Formula & Space group & Case & Theory & Remark & Result \\
\hline
URuS3(100) slab & P21/c & - & ML-r2SCAN+rVV10 & - & surface energy 0.9 J/m2 \\
LiBaZnInF6 & F-43m & - & ML-r²SCAN & - & hole mass 2.2 m_e \\
cubic Ir(110)/monoclinic BiSe2(100) interface & - & - & ML-r2SCAN+rVV10 with HSE06 band edges & this method failed a lab check & electron barrier 0.5 eV \\
RbEu2I5 & P21/c & - & ML-r2SCAN+rVV10 & - & mean electron effective mass 1.2 m_e \\
CuSrAsSe & C2/m & - & ML-r²SCAN & - & predicted band gap 0.0 eV \\
KSc2Si3AsS8 & I4mm & - & ML-r²SCAN & - & bulk modulus 33 GPa \\
In3O5(10-2) slab & P1 & - & ML-r²SCAN & - & surface energy 1.0 J/m2 \\
Si0.18B0.42C0.4 glass (ρ = 2.783 g/cm³) & - & - & ML-r2SCAN+rVV10 & a learned potential made the glass & Young's modulus 349 GPa \\
Pt9Zn7Sb8 & Fm-3m & neutral Zn vacancy, Zn-rich & ML-r²SCAN & - & formation energy 1.0 eV \\
Ir2MnGe & C2/m & - & ML-r²SCAN & - & plasma frequency 3.0 eV \\
La0.54Y0.24Al0.22OxNy glass (N/(N+O) = 0.63) & - & - & ML-r2SCAN with HSE06's shift & a learned potential made the glass; this method failed a lab check & predicted Tauc gap 2.8 eV \\
HfMgV2Ge2O11 & R-3 & - & ML-r2SCAN+U+rVV10 & - & predicted band gap 1.5 eV \\
CrP & P-6m2 & - & ML-r²SCAN & - & plasma frequency 4.1 eV \\
Ca3Zn8Al(02-21) slab & R3m & - & ML-RPBE & - & adsorption energy of H by RPBE -0.2 eV \\
interface between CuZn(110) and KBr(001) & - & - & ML-r2SCAN+rVV10 with HSE06 band edges & - & electron barrier 3.0 eV \\
GaSb/In0.5Al0.5As0.9375Sb0.0625 on GaSb(001) & - & - & ML-HSE06+SOC & this method failed a lab check & hole barrier from the first layer into the second 0.6 eV \\